Estimated by a model fitted to DFT

## bcc V (110)/orthorhombic LaYO₃ (001)
ML-r2SCAN+rVV10 results
remark: this method failed a lab check: work of separation
work of interfacial separation: 2.5 J/m^2

## Pm-3n W(100) on Fm-3m Pb(100)
ML-r2SCAN+rVV10 results
work of interfacial separation: 2.7 J/m^2